Values estimated by a neural network for real and hypothetical materials (not simulated directly).

ML-r²SCAN run on NbDySr2O6 (C2/m) finished: total (electronic + ionic) dielectric constant = 35.4
ML-r²SCAN run on Be2CaO3 (P-1) finished: total (electronic + ionic) dielectric constant = 10.2
ML-r²SCAN run on Pd7IrSc16O32 (P-1) finished: total (electronic + ionic) dielectric constant = 19.1
ML-r2SCAN and r2SCAN+rVV10 run on AgGaSnSe4 (I-4) finished: total (electronic + ionic) dielectric constant = 10.5
ML-r²SCAN run on TiZn(OH)4·H2O (P-1) finished: total (electronic + ionic) dielectric constant = 6.7
ML-r²SCAN run on OsDySr2O6 (C2/m) finished: total (electronic + ionic) dielectric constant = 21.0
ML-r2SCAN+U+rVV10 and HSE06 run on Sc2CuKS4 (R3m) finished: total (electronic + ionic) dielectric constant = 14.2
ML-PBE0 run on strontium yttrium oxide (SrY2O4) (Pnma) finished: total (electronic + ionic) dielectric constant = 19.1
ML-r²SCAN run on GaCaF5 (C2/c) finished: total (electronic + ionic) dielectric constant = 6.25
ML-r²SCAN run on ZnInAsO4F2 (Pna21) finished: total (electronic + ionic) dielectric constant = 8.5
ML-r²SCAN run on Cd2LuSbO6 (R3) finished: total (electronic + ionic) dielectric constant = 15.0
ML-r²SCAN run on La2YTe6Au3 (R3m) finished: total (electronic + ionic) dielectric constant = 17.5
ML-r2SCAN+U, with HSE06's ε∞ run on Fe2NbTi2TaO12 (P42nm) finished: total (electronic + ionic) dielectric constant = 78
ML-r²SCAN run on GaAgTeSe (I212121) finished: total (electronic + ionic) dielectric constant = 11.6
ML-r²SCAN run on La2NaSbO6 (P21/c) finished: total (electronic + ionic) dielectric constant = 18.7
ML-r2SCAN+U and HSE06 run on Ta2NaKSi4O14 (P21/c) finished: total (electronic + ionic) dielectric constant = 9.4
ML-r2SCAN and r2SCAN+rVV10 run on SnGeAs2Se6 (P-421m) finished: total (electronic + ionic) dielectric constant = 15.4
ML-r2SCAN+rVV10, with PBEsol+U's ε∞ run on HfBeTl2Se4 (I-42m) finished: total (electronic + ionic) dielectric constant = 23.3
ML-r²SCAN run on sodium zinc pyrophosphate (Na2ZnP2O7) (P21/c) finished: total (electronic + ionic) dielectric constant = 6.14
ML-r2SCAN and HSE06 run on CuV4O11 (P-1) finished: total (electronic + ionic) dielectric constant = 15.2
ML-r²SCAN run on InSr2SbO6 (Cc) finished: total (electronic + ionic) dielectric constant = 15.0
ML-r²SCAN run on NbO2F (C2/c) finished: total (electronic + ionic) dielectric constant = 46.7
ML-r2SCAN and r2SCAN+rVV10 run on AlCuCOCl4 (P-1) finished: total (electronic + ionic) dielectric constant = 4.09
ML-r²SCAN run on Ga4AlN5 (P-4m2) finished: total (electronic + ionic) dielectric constant = 9.4